Within ML-r2SCAN, orthorhombic SnMg2Y2 (No. 71) is found to have a L* of 75.6.
Within ML-r2SCAN, orthorhombic CoLa2P (No. 38) is found to have an atomisation energy per atom including spin-orbit effects of 4.76 eV/atom.
Within ML-r2SCAN+rVV10 with HSE06 band edges, rhombohedral Sr2NBr(10-11) with a rhombohedral Sb2Te3(0001) overlayer is found to have a CBO (film relative to the substrate) of -2.37 eV.
Within ML-r2SCAN, ZnLaMgTaO6 (Pc) is found to have an effective d_33 along the optimum direction of 3.3 pC/N.
Within ML-r2SCAN + SOC, trigonal SrYTlBr6 (No. 149) is found to have a k-linear spin-splitting coefficient of the valence band of 0.1313 eV Å.
YCoAl4 (Cmmm) was studied in ML-r2SCAN, where its reflectance (λ = 450 nm) equals 51.9 %.
Within ML-r2SCAN, TlClO3 (P63) is found to have a vibrational frequency with the highest IR intensity of 938 cm^-1.
Within ML-r2SCAN+rVV10, monoclinic EuK2SiSe5 (No. 14) (at 300 K) is found to have a specific-heat-weighted anharmonic phonon linewidth in percent of frequency of 4.82.
trigonal Ga2Al3Mn2Ti9La4 (No. 164) was studied in ML-r2SCAN, where its ħω_p,min equals 1.17 eV.
Within ML-r2SCAN+U, rhombohedral Mo2CaO4 (No. 160) is found to have a predicted E_g^dir of 2.89 eV.
Within ML-r2SCAN, tetragonal YAcO2S (No. 99) is found to have an in-plane (ab) electron effective mass of 0.46 m_0.
Within ML-r2SCAN, hexagonal GaIr3U2 (No. 194) is found to have a Fermi velocity v_F (rms) of 2.04 ×10⁵ m/s.
triclinic CuRaAs2O7 (No. 2) (at 300 K) was studied in ML-r2SCAN+U, where its median relaxation time τ of the heat carriers equals 7.1 ps.
rhombohedral Pd12NiLi7B4 (No. 146) was studied in ML-r2SCAN, where its absorptive part of the interband relative permittivity at 3 eV equals 9.4.
The (10-1) face of triclinic NiZn4Se5 (No. 1) was studied in ML-r2SCAN+rVV10, where its predicted E_gap at the surface equals 0.61 eV.
Within ML-r2SCAN+rVV10, monoclinic GaCdCuTe3 (No. 8) (at 300 K) is found to have a specific-heat-weighted anharmonic phonon linewidth in percent of frequency of 1.63.